Estimates for ideal, clean interfaces

| Compound | Method | Remark | Result |
|---|---|---|---|
| R-3m B6As(01-12) on P-3m1 La2O2S(0001) | surrogate r2SCAN+rVV10 | - | work of interfacial separation 1.6 J m-2 |
| cubic NbN(100) on a tetragonal NbP(101) substrate | surrogate r2SCAN+rVV10 | - | work of interfacial separation 2.5 J m-2 |
| Ta2Si(112)/Zr(0001) interface | surrogate r2SCAN+rVV10 | this method has passed no lab check, and failed one on pairs that react | work of separation (WoS) 4.2 J m-2 |
| P63/mmc Os(0001) on Pnma CoB(110) | surrogate r2SCAN+rVV10 | - | work of interfacial separation 4.8 J m-2 |
| orthorhombic Cr3C2(100) on a rock-salt PaAs(100) substrate | surrogate r2SCAN+rVV10 | - | work of interfacial separation 3.5 J m-2 |
| β-WP2(010) on a hexagonal GaN(10-10) substrate | surrogate r2SCAN+rVV10 | this method failed a lab check: work of separation | work of interfacial separation 2.3 J m-2 |
| C2/m TiO(20-1) on P-3m1 Sc2C(0001) | surrogate r2SCAN+rVV10 | - | work of interfacial separation 2 J m-2 |
| tetragonal ZrS(001) on an orthorhombic perovskite SrRuO3(010) substrate | surrogate r2SCAN+rVV10 | - | work of interfacial separation 2.3 J m-2 |